Estimated by a model fitted to DFT

Crystal  Functional  Remark  Separation work [J m⁻²]
film of HoMg(100) on Ir$_{3}$Si(001)  surrogate r²SCAN+rVV10  -  4.71
film of bcc W(100) on Ag$_{3}$Sn(001)  surrogate r²SCAN+rVV10  -  3.39
film of Ti$_{3}$Ge(110) on CuAl$_{2}$(211)  surrogate r²SCAN+rVV10  -  2.93
film of Co$_{2}$MnAl(110) on Cu$_{2}$GeSe$_{3}$(010)  surrogate r²SCAN+rVV10  this method failed a lab check: work of separation  2.07
film of Rb$_{2}$O(110) on SnSe$_{2}$(0001)  surrogate r²SCAN+rVV10  -  0.59
P63/mmc Ti(10-10) on F-43m BeS(110)  surrogate r²SCAN+rVV10  this method failed a lab check: work of separation  2.05
film of RuAl(110) on rhombohedral Al$_{2}$O$_{3}$(01$\bar{1}$2)  surrogate r²SCAN+rVV10  this method failed a lab check: work of separation  1.55
film of YbHg(100) on LaRh(010)  surrogate r²SCAN+rVV10  -  1.72
Fm-3m NaBr(100) on R-3m AgInO2(01-12)  surrogate r²SCAN+rVV10  -  0.5
film of Cu$_{2}$O(110) on InAs(110)  surrogate r²SCAN+rVV10  -  1.27
film of PtGe$_{2}$(110) on Y$_{2}$BiO$_{2}$(001)  surrogate r²SCAN+rVV10  -  2.35
film of LaZn$_{5}$(10$\bar{1}$0) on Ti$_{3}$AlC$_{2}$(0001)  surrogate r²SCAN+rVV10  -  3.46
Pm-3m PrCd(111) on Fm-3m Na2O(110)  surrogate r²SCAN+rVV10  this method failed a lab check: work of separation  1.41
film of Ir(111) on GaF$_{3}$(0001)  surrogate r²SCAN+rVV10  this method failed a lab check: work of separation  1.53
film of FeB(110) on Mg(10$\bar{1}$0)  surrogate r²SCAN+rVV10  -  1.69
film of As(0001) on MgB$_{2}$(10$\bar{1}$1)  surrogate r²SCAN+rVV10  -  0.99